Learned estimates of DFT results for real and hypothetical materials (not simulated directly)

We ran ML-HSE on a substitutional promethium impurity at the copper site (Pm_Cu) in Cu6 Nb1 Se8 Ta1 (space group F4̄3m) (remark: further charges may be stable; 4f levels left out) and found that its trap level E_t − E_v (+/0) is 1.63 eV.
We ran ML-r²SCAN+rVV10 with HSE06 band edges on a selenium-on-indium antisite (Se_In) in magnesium indium selenide (MgIn₂Se₄) (space group P1̄) (remark: further charges may be stable) and found that its trap level E_t − E_v (+/0) is 0.77 eV.
We ran ML-DD-RSH-CAM on interstitial Ge in Ge3N4 (space group Fd-3m) (remark: further charges may be stable) and found that its trap level E_t − E_v (+/0) is 3.37 eV.
When the rhodium interstitial (Rhᵢ) in indium phosphate (InPO₄) (space group Cmcm) is calculated with ML-HSE (remark: further charges may be stable), the trap level E_t − E_v (+/0) is 2.99 eV.
We ran ML-DD-RSH-CAM on a substitutional lithium impurity at the calcium site (Li_Ca) in Ca2 O4 Ti1 (space group Pnma) (remark: further charges may be stable) and found that its trap level E_t − E_v (+/0) is 1.43 eV.
When a substitutional carbon impurity at the selenium site (C_Se) in Al1 Ga1 Se5 Sr2 (space group Cmc2₁) is calculated with ML-HSE (remark: further charges may be stable), the trap level E_t − E_v (+/0) is 1.08 eV.
When a phosphorus vacancy (V_P) in Cd3 P3 Pr1 (space group P6₃/mmc) is calculated with ML-DD-RSH-CAM (remark: further charges may be stable; 4f levels left out), the trap level E_t − E_v (+/0) is 0.84 eV.
We ran ML-r²SCAN+rVV10 with HSE06 band edges on a substitutional aluminum impurity at the zinc site (Al_Zn) in Cd4 Te5 Zn1 (space group R3m) (remark: further charges may be stable) and found that its trap level E_t − E_v (+/0) is 1.57 eV.
We ran ML-HSE on an oxygen vacancy (V_O) in Ge1 Li3 Na1 O4 (space group I4₁/a) (remark: further charges may be stable) and found that its trap level E_t − E_v (+/0) is 2.43 eV.
When a substitutional silicon impurity at the gallium site (Si_Ga) in gallium arsenide (GaAs) (space group F4̄3m) is calculated with ML-r²SCAN with HSE06 band edges (remark: further charges may be stable), the trap level E_t − E_v (+/0) is 1.35 eV.
We ran ML-r²SCAN with HSE06 band edges on a niobium-on-gadolinium antisite (Nb_Gd) in gadolinium niobate (GdNbO₄) (space group I4₁/a) (remark: further charges may be stable) and found that its trap level E_t − E_v (+/0) is 4.13 eV.
We ran ML-DD-RSH-CAM on an yttrium-on-silver antisite (Y_Ag) in Ag3 Rb2 S10 Y5 (space group R3̄m) (remark: further charges may be stable) and found that its trap level E_t − E_v (+/0) is 2.86 eV.
When a substitutional nitrogen impurity at the oxygen site (N_O) in Ba(ClO₃)₂·H₂O (space group C2/c) is calculated with ML-DD-RSH-CAM (remark: further charges may be stable), the trap level E_t − E_v (+/0) is 2.70 eV.
When a tungsten-on-yttrium antisite (W_Y) in N3 W1 Y1 (space group C2/c) is calculated with ML-HSE (remark: further charges may be stable), the trap level E_t − E_v (+/0) is 2.43 eV.
When a selenium-on-copper antisite (Se_Cu) in Cu9 Nd4 Se12 Ta3 Te6 (space group P1̄) is calculated with ML-HSE (remark: further charges may be stable; 4f levels left out), the trap level E_t − E_v (+/0) is 0.51 eV.
We ran ML-r²SCAN+rVV10 with HSE06 band edges on a substitutional chlorine impurity at the selenium site (Cl_Se) in Ge2 Se1 Te1 (space group R3m) (remark: further charges may be stable) and found that its trap level E_t − E_v (+/0) is 0.26 eV.
When a substitutional iodine impurity at the oxygen site (I_O) in orthorhombic scandium molybdate is calculated with ML-HSE (remark: further charges may be stable), the trap level E_t − E_v (+/0) is 3.92 eV.
We ran ML-r²SCAN+rVV10 with HSE06 band edges on a substitutional nickel impurity at the antimony site (Ni_Sb) in Sb4 Se5 Te1 (space group R3m) (remark: further charges may be stable) and found that its trap level E_t − E_v (+/0) is 0.04 eV.
When an oxygen vacancy (V_O) in Al1 La2 O6 Sc1 (space group P2₁/c) is calculated with ML-DD-RSH-CAM (remark: further charges may be stable), the trap level E_t − E_v (+/0) is 4.84 eV.
When Bi on K's site in K5BiMo4O16 (space group C2/c) is calculated with ML-r²SCAN with HSE06 band edges (remark: further charges may be stable), the trap level E_t − E_v (+/0) is 3.83 eV.
We ran ML-HSE on a substitutional nickel impurity at the magnesium site (Ni_Mg) in Mg1 S1 Se1 Zn1 (space group R3m) (remark: further charges may be stable) and found that its trap level E_t − E_v (+/0) is 0.08 eV.
When a niobium-on-gallium antisite (Nb_Ga) in Ga1 Nb1 O6 Sr2 (space group Fm3̄m) is calculated with ML-r²SCAN with HSE06 band edges (remark: further charges may be stable), the trap level E_t − E_v (+/0) is 4.02 eV.
We ran ML-HSE on a substitutional nitrogen impurity at the oxygen site (N_O) in sodium peroxide (Na₂O₂) (space group Cmce) (remark: further charges may be stable) and found that its trap level E_t − E_v (+/0) is 0.98 eV.
When Mg on Cu's site in BiCuO2 (space group P21/m) is calculated with ML-HSE (remark: further charges may be stable), the trap level E_t − E_v (+/0) is 1.82 eV.
We ran ML-HSE on a titanium interstitial (Tiᵢ) in Ba3 O13 Si3 Ti2 (space group I4/mmm) (remark: further charges may be stable) and found that its trap level E_t − E_v (+/0) is 4.43 eV.
When an indium-on-sulfur antisite (In_S) in strontium indium sulfide (SrIn₂S₄) (space group Fddd) is calculated with ML-r²SCAN+rVV10 with HSE06 band edges (remark: further charges may be stable), the trap level E_t − E_v (+/0) is 2.37 eV.
We ran ML-r²SCAN+rVV10 with HSE06 band edges on a substitutional bromine impurity at the selenium site (Br_Se) in Cd1 Cu2 Se2 Si1 Te2 (space group Fmm2) (remark: further charges may be stable) and found that its trap level E_t − E_v (+/0) is 1.15 eV.
When an oxygen vacancy (V_O) in Br1 La3 O4 (space group Cmcm) is calculated with ML-HSE (remark: further charges may be stable), the trap level E_t − E_v (+/0) is 4.34 eV.
When a substitutional europium impurity at the zinc site (Eu_Zn) in Ag2 Hg3 O3 S2 Zn1 (space group Imm2) is calculated with ML-HSE (remark: further charges may be stable), the trap level E_t − E_v (+/0) is 0.36 eV.
When a molybdenum-on-beryllium antisite (Mo_Be) in BeMoO₄·H₂O (space group P1̄) is calculated with ML-r²SCAN with HSE06 band edges (remark: further charges may be stable), the trap level E_t − E_v (+/0) is 4.41 eV.
We ran ML-DD-RSH-CAM on B on Mg's site in MgB2Se4 (space group Fddd) (remark: further charges may be stable) and found that its trap level E_t − E_v (+/0) is 1.37 eV.
We ran ML-DD-RSH-CAM on a substitutional vanadium impurity at the lithium site in I6 Li2 O18 Pt1 (space group P3) (remark: further charges may be stable) and found that its trap level E_t − E_v (+/0) is 3.53 eV.